# Machine-learning estimates for materials that may not exist (not first-principles results)

[ML-r2SCAN+rVV10] Sr2Mg4ZrSe6S2 (space group I4/mmm, tetragonal): V/N = 23.4 Å^3/atom
[ML-r2SCAN+rVV10] lanthanum zirconium phosphide LaZrP2 (space group P4/nmm, tetragonal): V/N = 22.5 Å^3/atom
[ML-HSE06] strontium aluminum hydride SrAl2H8 (space group P2_1/c, monoclinic): V/N = 12.5 Å^3/atom
[ML-r2SCAN0] Y8WGe7O28 (space group Cm): V/N = 12.3 Å^3/atom
[ML-r2SCAN] titanium ruthenium antimonide Ti3Ru4Sb4 (space group Pmmm, orthorhombic): V/N = 18.5 Å^3/atom
[ML-r2SCAN] Ta2FeGe2 (space group P4/mbm): V/N = 15.2 Å^3/atom
[ML-r2SCAN] lutetium gallium silicide Lu2GaSi2 (space group P4/mbm, tetragonal): V/N = 19.0 Å^3/atom
[ML-r2SCAN] Ge5SeS9 (space group P6_3mc, hexagonal): V/N = 23.6 Å^3/atom